Estimates for ideal, clean interfaces

{"compound": "Fm-3m Pb(111) on Pnnm CaCl2(100)", "method": "estimated r2SCAN+rVV10", "remark": "this method failed a lab check: work of separation", "separation work [J/m^2]": 0.17}
{"compound": "body-centered cubic W(110)/B1 LiH(100)", "method": "estimated r2SCAN+rVV10", "remark": "this method failed a lab check: work of separation", "separation work [J/m^2]": 1.3}
{"compound": "hexagonal CaIn2P2(10-10)/cubic Ge(110)", "method": "estimated r2SCAN+rVV10", "separation work [J/m^2]": 0.95}
{"compound": "pyrite-type PdSb2(111)/hexagonal ZrNi3(0001)", "method": "estimated r2SCAN+rVV10", "separation work [J/m^2]": 3.03}
{"compound": "rhombohedral BiFeO3(11-20)/cubic CsCl(110)", "method": "estimated r2SCAN+rVV10", "separation work [J/m^2]": 0.6}
{"compound": "body-centered cubic Na(110)/hexagonal ScTe(10-11)", "method": "estimated r2SCAN+rVV10", "separation work [J/m^2]": 0.74}
{"compound": "cubic La2O3(110)/cubic Rb2Se(110)", "method": "estimated r2SCAN+rVV10", "separation work [J/m^2]": 0.76}
{"compound": "face-centered cubic Al(100)/orthorhombic CaCl2(100)", "method": "estimated r2SCAN+rVV10", "remark": "this method failed a lab check: work of separation", "separation work [J/m^2]": 0.22}
{"compound": "Fm-3m Fe3Si(111) on I-42d CdSnP2(110)", "method": "estimated r2SCAN+rVV10", "remark": "this method failed a lab check: work of separation", "separation work [J/m^2]": 2.48}
{"compound": "cubic GaAs(100)/tetragonal BaZrN2(001)", "method": "estimated r2SCAN+rVV10", "separation work [J/m^2]": 1.38}
{"compound": "P63/mmc Ti2GaN(0001) on F-43m GaAs(111)A", "method": "estimated r2SCAN+rVV10", "remark": "this method failed a lab check: work of separation", "separation work [J/m^2]": 2.9}
{"compound": "cubic Fe(110)/rhombohedral SnSb2Te4(0001)", "method": "estimated r2SCAN+rVV10", "remark": "this method failed a lab check: work of separation", "separation work [J/m^2]": 1.8}